{"formula": "non-crystalline arsenic-antimony-tellurium-sulfur (8 at.% As, 10 at.% Sb, 6 at.% Te and 76 at.% S)", "xc": "ML-HSE06 hybrid DFT", "remark": "a learned potential made the glass", "predicted gap without tail states [eV]": 2.16}
{"formula": "amorphous Si75Ti16Sc9 oxide", "xc": "ML-HSE06 hybrid DFT", "remark": "a learned potential made the glass", "predicted gap with tail states [eV]": 4.85}
{"formula": "non-crystalline Si18Al11.9Y8.4O52.5N9.3", "xc": "ML-r2SCAN meta-GGA", "remark": "a learned potential made the glass", "predicted gap with tail states [eV]": 3.81}
{"formula": "amorphous Sb12Te88", "xc": "ML-HSE06 hybrid DFT", "remark": "a learned potential made the glass", "predicted gap without tail states [eV]": 1.05}
{"formula": "amorphous Ge35Ga18Si15Se25S7", "xc": "ML-HSE06 hybrid DFT", "remark": "a learned potential made the glass", "predicted gap without tail states [eV]": 1.84}
{"formula": "amorphous As77Al15Sc8 oxide", "xc": "ML-r2SCAN meta-GGA", "remark": "a learned potential made the glass", "predicted gap with tail states [eV]": 3.46}
{"formula": "amorphous Y59Sc21Si20 oxide", "xc": "ML-HSE06 hybrid DFT", "remark": "a learned potential made the glass", "predicted gap with tail states [eV]": 5.28}
{"formula": "amorphous Ga95Al5 oxynitride with 29% N", "xc": "ML-HSE06 hybrid DFT", "remark": "a learned potential made the glass", "predicted gap with tail states [eV]": 3.21}
{"formula": "non-crystalline Si15Ta14.4Mg3.3O63.3N4", "xc": "ML-HSE06 hybrid DFT", "remark": "a learned potential made the glass", "predicted gap with tail states [eV]": 4.35}
{"formula": "non-crystalline Y15.7Si11.9Sr7.3Ti3.5O61.6", "xc": "ML-r2SCAN meta-GGA", "remark": "a learned potential made the glass", "predicted gap with tail states [eV]": 3.67}
{"formula": "non-crystalline Si26.7Sc6.1Sr5.3O50.1N11.8", "xc": "ML-HSE06 hybrid DFT", "remark": "a learned potential made the glass", "predicted gap with tail states [eV]": 4.60}
{"formula": "amorphous Si46Ta30Al24 oxide", "xc": "ML-HSE06 hybrid DFT", "remark": "a learned potential made the glass", "predicted gap with tail states [eV]": 4.93}
{"formula": "amorphous Se43Ti29Mg28 oxide", "xc": "ML-r2SCAN meta-GGA", "remark": "a learned potential made the glass", "predicted gap with tail states [eV]": 2.88}
{"formula": "non-crystalline germanium-silicon-arsenic-antimony-sulfur (13 at.% Ge, 11 at.% Si, 35 at.% As, 14 at.% Sb and 27 at.% S)", "xc": "ML-HSE06 hybrid DFT", "remark": "a learned potential made the glass", "predicted gap without tail states [eV]": 1.79}
{"formula": "non-crystalline Si24.8Al10.8Ti3.1O39.8N21.4", "xc": "ML-HSE06 hybrid DFT", "remark": "a learned potential made the glass", "predicted gap with tail states [eV]": 3.29}
{"formula": "amorphous Ga80Al20 oxide", "xc": "ML-HSE06 hybrid DFT", "remark": "a learned potential made the glass", "predicted gap with tail states [eV]": 4.25}
{"formula": "non-crystalline Si21.8Ti9.9La3.5O57N7.8", "xc": "ML-r2SCAN meta-GGA", "remark": "a learned potential made the glass", "predicted gap with tail states [eV]": 2.50}
{"formula": "amorphous Sb37Ga8Te55", "xc": "ML-HSE06 hybrid DFT", "remark": "a learned potential made the glass", "predicted gap without tail states [eV]": 1.27}
{"formula": "amorphous Y41Si30Al22Ti7 oxynitride with 16% N", "xc": "ML-HSE06 hybrid DFT", "remark": "a learned potential made the glass", "predicted gap with tail states [eV]": 4.04}
{"formula": "non-crystalline Si22.1La9.3Al4.3O64.4", "xc": "ML-r2SCAN meta-GGA", "remark": "a learned potential made the glass", "predicted gap with tail states [eV]": 4.48}
{"formula": "non-crystalline Ta13.9Mg13.5Si8.2O64.5", "xc": "ML-r2SCAN meta-GGA", "remark": "a learned potential made the glass", "predicted gap with tail states [eV]": 3.94}
{"formula": "non-crystalline Ga23.8Sr20.3O55.9", "xc": "ML-r2SCAN meta-GGA", "remark": "a learned potential made the glass", "predicted gap with tail states [eV]": 3.35}
{"formula": "non-crystalline Y29.5Si9.8O54N6.7", "xc": "ML-r2SCAN meta-GGA", "remark": "a learned potential made the glass", "predicted gap with tail states [eV]": 3.58}
{"formula": "amorphous Si63Tb30Ti7 oxynitride with 37% N", "xc": "ML-r2SCAN meta-GGA", "remark": "a learned potential made the glass", "predicted gap with tail states [eV]": 2.43}